{"compound": "C13H11CuN3O5S", "space_group": "#1", "method": "ML-r2SCAN+rVV10", "hole DOS mass mdh [mₑ]": 10}